These calculated values have been blurred a little, so none is exact

approximate HSE06 run on zincblende zinc telluride, tellurium-site chlorine neighboring tellurium-site chlorine (remark: the host may rearrange around Cl_Te–Cl_Te(-2); the host may rearrange around Cl_Te(-1)) finished: binding energy (Cl_Te (q = -1) + Cl_Te (q = -1) -> (Cl_Te–Cl_Te) (q = -2), positive if bound) = 0.36 eV
approximate HSE06 run on wurtzite aluminum nitride, nitrogen-site carbon neighboring a nitrogen-site vacancy finished: binding energy (C_N (q = 0) + V_N (q = +2) -> (C_N–V_N) (q = +2), positive if bound) = 0.93 eV
approximate HSE06 run on zincblende SiGe, silicon-site vacancy neighboring the hydrogen interstitial, ordered alloy phase finished: binding energy (V_Si (q = -1) + Hᵢ (q = -1) -> (V_Si–Hᵢ) (q = -2), positive if bound) = 1.47 eV
approximate HSE06 run on m-hafnium oxide, hafnium-site lutetium neighboring the lithium interstitial (remark: some electrons of Lu_Hf–Li_i(-2) may be the host's own; some electrons of Li_i(-1) may be the host's own) finished: binding energy (Fermi energy at the conduction band edge, positive if bound) = -0.46 eV
approximate HSE06 run on β-Ga2O3 in C2/m, Mg on Ga's site next to N on O's site finished: binding energy (Mg_Ga (q = -1) + N_O (q = +1) -> (Mg_Ga–N_O) (q = 0), positive if bound) = -0.07 eV
approximate HSE06 run on alpha-quartz GeO2 in P3121, N on O's site next to a vacancy of O (remark: N_O–v_O(+1) has rearranged away from the named sites) finished: binding energy (N_O (q = 0) + V_O (q = +1) -> (N_O–V_O) (q = +1), positive if bound) = 3.23 eV
approximate HSE06 run on monoclinic zirconia, zirconium-site germanium neighboring the fluorine interstitial (remark: Ge_Zr–F_i can rearrange into a lower defect; the host may rearrange around F_i(0); F_i can rearrange into a lower defect) finished: binding energy (neutral pair from neutral constituents, positive if bound) = 0.44 eV
approximate HSE06 run on 4H-SiC in P63mc, Ge on Si's site next to Sc on Si's site finished: binding energy (Fermi energy at mid-gap, positive if bound) = 0.16 eV